* simple hexagonal Sn, Al as a dilute alloying solute: ML-DFT-r2SCAN heat of solution from its element 0.45 eV
* ZrCa2O4 [No. 55], Li_{Ca} defect: ML-r²SCAN with HSE06 band edges (remark: further charges may be stable) transition level above valence band (+1/0) 0.61 eV
* InSc3Ca2O8 (10-11) [No. 155]: ML-DFT-r2SCAN surface energy 1.27 J/m2
* a-Al0.58Si0.38La0.04O1.69: ML-DFT-r2SCAN (remark: a learned potential made the glass) formation energy -3.06 eV/atom
* La3Fe2Sb3O14 [R-3m]: ML-r²SCAN+U mean electron effective mass 0.42 m_e
* tugtupite (AlBeNa4Si4O12Cl), v_{Si} defect: ML-DFT-HSE06 (remark: further charges may be stable) transition level above valence band (0/-1) 3.08 eV
* interface of β-AlGaO3 with β-In0.25Ga1.75O3 on a (−201) β-Al1.5Ga0.5O3 substrate: an ML model of a dielectric-dependent hybrid with spin–orbit coupling (remark: this method failed a lab check) hole barrier from the first layer into the second -0.40 eV
* Fe0.51Ni0.33Ti0.16 metallic glass: ML-DFT-r2SCAN (remark: a learned potential made the glass) formation energy -0.04 eV/atom
* a-Ge0.4Si0.28S0.32: an ML model of a learned potential density 3.34 g/cm³
* Sr2Ge3O8 (001) [No. 14]: ML-DFT-r2SCAN surface energy 0.73 J/m2
* PdCoNiS4 [No. 74]: ML-r²SCAN+D4 formation energy -0.44 eV/atom
* InZnKSe3 [No. 2]: ML-r²SCAN+rVV10 hole mass 1.14 m_e